Machine-learning estimates, not calculations

Within ML-predicted r²SCAN+rVV10, P-AuBr(001) deposited on cubic RbCl(100) is found to have an ideal work of separation (W_sep) of 0.16 J/m2.
Within ML-predicted r²SCAN+rVV10, cubic V₃Sb(110) deposited on tetragonal Ga₂AsP(100) [zincblende (110)] (remark: this method failed a lab check: work of separation) is found to have an ideal work of separation (W_sep) of 4.01 J/m2.
Within ML-predicted r²SCAN+rVV10, cubic ZnTe(110) deposited on half-Heusler YNiSb(100) is found to have an ideal work of separation (W_sep) of 0.93 J/m2.
Within ML-predicted r²SCAN+rVV10, orthorhombic Ru₅Si₃(010) deposited on orthorhombic AlGaN₂(010) [wurtzite (10-10)] (remark: this method failed a lab check: work of separation) is found to have an ideal work of separation (W_sep) of 2.33 J/m2.
Within ML-predicted r²SCAN+rVV10, Fm-3m Ir2P(111) on Pm-3n Mo3Si(111) is found to have an ideal work of separation (W_sep) of 5.09 J/m2.
Within ML-predicted r²SCAN+rVV10, rhombohedral KDyS₂(101̄4) deposited on cubic SiGe(110) is found to have an ideal work of separation (W_sep) of 0.76 J/m2.
WC-type ZrTe(101̄0) deposited on cubic YH₂(111) was studied in ML-predicted r²SCAN+rVV10, where its ideal work of separation (W_sep) equals 0.98 J/m2.
Within ML-predicted r²SCAN+rVV10, trirutile MgSb₂O₆(100) deposited on trigonal CdAs₂O₆(101̄2) is found to have an ideal work of separation (W_sep) of 1.1 J/m2.
P6/mmm YSi2(11-20) on I41md NbAs(103) was studied in ML-predicted r²SCAN+rVV10, where its ideal work of separation (W_sep) equals 1.6 J/m2.
Within ML-predicted r²SCAN+rVV10, P-62m TaN(10-10) on Pm-3m FeNi3(111) is found to have an ideal work of separation (W_sep) of 3.81 J/m2.
Within ML-predicted r²SCAN+rVV10, R-3 MnTiO3(0001) on R-3m LiRhO2(0001) is found to have an ideal work of separation (W_sep) of 1.57 J/m2.
the La(111)/PbF₂(111) interface was studied in ML-predicted r²SCAN+rVV10 (remark: this method failed a lab check: a work of adhesion's change between two substrates), where its separation work equals 2.67 J/m2.
cubic Ti₂C(100) deposited on trigonal MgCl₂(0001) was studied in ML-predicted r²SCAN+rVV10 (remark: this method failed a lab check: work of separation), where its ideal work of separation (W_sep) equals 0.4 J/m2.
the Ga(010)/ZnO(101̄0) interface was studied in ML-predicted r²SCAN+rVV10 (remark: this method failed a lab check: a work of adhesion's change between two substrates), where its separation work equals 1.52 J/m2.
Pb(001) on ZrO2(111) (baddeleyite structure) was studied in ML-predicted r²SCAN+rVV10 (remark: this method failed a lab check: a work of adhesion's change between two substrates), where its separation work equals 0.42 J/m2.
Within ML-predicted r²SCAN+rVV10, Pm-3n Nb3Sn(110) on Fm-3m Cu(100) is found to have an ideal work of separation (W_sep) of 3.91 J/m2.
Within ML-predicted r²SCAN+rVV10, P2/c InNbO4(110) on Pna21 CdP2(110) is found to have an ideal work of separation (W_sep) of 0.95 J/m2.
Within ML-predicted r²SCAN+rVV10, tetragonal Pt₃Ge(101) deposited on cubic Mo₃Si(110) is found to have an ideal work of separation (W_sep) of 4.59 J/m2.
Within ML-predicted r²SCAN+rVV10, hexagonal K₃P(101̄0) deposited on trigonal GeO₂(101̄0) is found to have an ideal work of separation (W_sep) of 2.02 J/m2.
rhombohedral Fe₂O₃(101̄1) deposited on orthorhombic ThS₂(011) was studied in ML-predicted r²SCAN+rVV10, where its ideal work of separation (W_sep) equals 1.37 J/m2.
Within ML-predicted r²SCAN+rVV10, the RuAl(110)/Ta-terminated Ta₂B(001) interface (remark: this method has passed no lab check, and failed one on pairs that react) is found to have a separation work of 4.97 J/m2.
Within ML-predicted r²SCAN+rVV10, Fm-3m Rh(100) on P212121 BeO2H2(011) (remark: this method failed a lab check: work of separation) is found to have an ideal work of separation (W_sep) of 0.71 J/m2.
I41/amd YSi2(001) on P4/nmm TaMoN(001) was studied in ML-predicted r²SCAN+rVV10, where its ideal work of separation (W_sep) equals 1.4 J/m2.
D0a Cu₃Al(021) deposited on tetragonal BaO₂(001) was studied in ML-predicted r²SCAN+rVV10 (remark: this method failed a lab check: work of separation), where its ideal work of separation (W_sep) equals 1.48 J/m2.